# Approximate values from a learned model for real and hypothetical materials

TaCo6As4 [P-6m2]
functional: ML-r2SCAN
shear modulus: 79 GPa

GaPt in contact with amorphous HfO2, with 7 interfacial O atoms per nm²
functional: ML-r2SCAN
remark: a learned potential made the glass; this method failed a lab check
effective work function (EWF): 5.14 eV

RbWBr6 [Fm-3m]
functional: ML-HSE06
estimated bandgap energy: 0.80 eV

NSi2 [I4/mmm]
functional: ML-r2SCAN
orientation-averaged linear expansion coefficient α(300 K): 5.5 ×10⁻⁶ K⁻¹

WNi3Pt(13-3) slab [Cm]
functional: ML-r2SCAN
work function φ: 5.09 eV

amorphous Si85Zr15 oxynitride with 36% N
functional: ML-r²SCAN+rVV10
remark: a learned potential made the glass
ρ: 3.03 g/cm^3

amorphous Hf-B-O (cation ratio Hf:B = 50:50)
functional: ML-r²SCAN+rVV10
remark: a learned potential made the glass
energy of formation: -3.19 eV/atom

amorphous Hf70Si17Zr13 oxynitride with 12% N
functional: ML-r2SCAN
remark: a learned potential made the glass
dielectric constant κ (static): 17.7

Sr2Y2Se5 [Pnnm], Sr_Y, Δμ at the growth limit of lowest defect ΔH_f
functional: ML-r²SCAN+rVV10 with HSE06 band edges
remark: further charges may be stable
formation energy (E_F = E_g/2): 0.15 eV

MgO2 [Pa-3], (111) surface, from the bulk band edges
functional: ML-HSE06
ionisation energy: 7.51 eV

Fm-3m PbF2(111) on I-42d ZnSiAs2(100)
functional: ML-r²SCAN+rVV10
remark: this method failed a lab check
W_sep: 0.49 J/m^2

β-Ag2MoO4(110)/hexagonal ZnO(11-20) heterostructure
functional: ML-r²SCAN+rVV10 with HSE06 band edges
E_v(Ag2MoO4) - E_v(ZnO): 0.38 eV